Estimates, from a fitted model

Columns: ML-estimated total thermal conductivity [W/(cm K)]; ML-estimated highest phonon frequency [cm⁻¹]; ML-estimated θ_D [K]; ML-estimated formation enthalpy [eV atom⁻¹]
Cs2Nd2GeS6, 0.0069 409 200 -1.7
KNb0.9Ta0.1O3 (#38), 0.0358 693 439 -2.8
Sr5Al3F19, 0.0226 647 395 -4.1
cesium tantalate, 0.0324 640 264 -2.9
Pt0.9In0.1, 0.415 187 232 -0.13
Li2Tl2Bi2S5, 0.0058 353 173 -0.65
Er2Yb2Lu2Ge6O21, 0.0358 910 422 -2.9
Sr4ErFe3O10, 0.0314 718 414 -2.7
FeLaS3 (R-3c), 0.0167 358 288 -1.6
CuGaSeO, 0.0239 607 256 -1.0
Ca4Ti3O10 (#42), 0.0249 812 606 -3.4
BaSnS3, 0.0102 342 269 -1.4
TbYbO3, 0.0338 615 401 -3.8
InSnTe3, 0.0056 196 150 -0.28
BaSr2H10O8, 0.0187 3713 351 -1.8
Ba2Cd(BO3)2 (#12), 0.0220 1261 317 -2.8
Sr6TiFeSb4, 0.0115 221 211 -0.9
BaSnAs2 (I-42d), 0.0179 232 211 -0.70
BeP2Sn, 0.193 592 441 -0.28
Ag2Pd3S2, 0.0394 337 197 -0.22
CdBi2Se4, 0.0078 176 171 -0.41
AgBiTeO, 0.0061 367 176 -0.60
aluminum monotelluride, 0.079 408 199 -0.52
K8Te, 0.426 136 101 -0.36
Mg0.999La0.001Cl2.001, 0.0443 345 287 -2.2
Dy3B5O12, 0.073 1231 637 -3.3
Hf4.3044Ta0.7596Al0.472C2.464, 0.190 610 374 -0.8
SiCd2 (#225), 0.105 202 271 0.03
Cs2ZrTeO6, 0.0343 757 424 -2.3
cerium tetrabromide, 0.0093 192 140 -1.9
Ce0.94Bi0.06Co1.83As2, 0.0352 290 313 -0.77
Ba4Tl3Cu2F21, 0.0101 563 254 -2.8